{"formula": "film of Pd(111) on Al2O3(11−20) (corundum type)", "xc": "ML-r²SCAN+rVV10 with HSE06 band edges", "electron Schottky barrier [eV]": 3.8}
{"formula": "CoScNb2O8", "sg": "P2", "xc": "ML-HSE06", "ε_inf": 5.4}
{"formula": "Nb50Zr43Mo7 glass (at.%)", "xc": "ML-r2SCAN", "remark": "a learned potential made the glass", "per-atom formation energy [eV/atom]": 0.2}
{"formula": "Fm-3m MgS(100) on Fm-3m PbS(100)", "xc": "ML-r²SCAN+rVV10 with HSE06 band edges", "barrier height for holes going from MgS to PbS [eV]": -1.3}
{"formula": "film of Tl(0001) on rutile-structured ZnF2(100)", "xc": "ML-r²SCAN+rVV10 with HSE06 band edges", "electron Schottky barrier [eV]": 0.2}
{"formula": "ZrCr2 on InGaP2(001)", "xc": "ML-r²SCAN with HSE06 band edges", "remark": "this method failed a lab check", "electron Schottky barrier [eV]": 0.7}
{"formula": "Li2La2BeSi2Te9", "sg": "Pnnm", "xc": "ML-r²SCAN+rVV10", "valence-band hole effective mass [m_0]": 0.7}
{"formula": "hexagonal WB2(0001)/hexagonal Zr3Al3C5(0001) interface", "xc": "ML-r²SCAN+rVV10", "remark": "this method failed a lab check", "work of separation [J/m²]": 3.9}
{"formula": "amorphous Y38Ge33Sb29 (at.%)", "xc": "ML-r²SCAN+rVV10", "remark": "a learned potential made the glass", "ρ [g cm⁻³]": 5.7}
{"formula": "crystalline NbZrN2/amorphous Al2O3 interface", "xc": "ML-r2SCAN", "remark": "a learned potential made the glass; this method failed a lab check", "effective metal work function [eV]": 4.1}
{"formula": "Zn2Pt2Se3S", "sg": "Cm", "xc": "ML-r²SCAN and r²SCAN+rVV10", "static dielectric constant ε_0": 13}
{"formula": "(031) Ti3Sc4O12 surface", "sg": "P-1, No. 2", "case": "from the bulk band edges", "xc": "ML-HSE06", "ionization energy [eV]": 7.8}
{"formula": "NpAgKO3", "sg": "Cmce, No. 64", "xc": "ML-r2SCAN", "effective mass of electrons [m_0]": 3}
{"formula": "amorphous SiO2–Li2O (81.7 mol% SiO2, 18.3 mol% Li2O)", "xc": "ML-r2SCAN", "remark": "a learned potential made the glass", "dielectric constant κ (static)": 5.2}
{"formula": "SmPtGa", "sg": "Pnma", "xc": "ML-r2SCAN", "G-modulus [GPa]": 30}
{"formula": "HfW7N12", "sg": "P-31m", "xc": "ML-r2SCAN", "ΔH_f [eV/atom]": -0.6}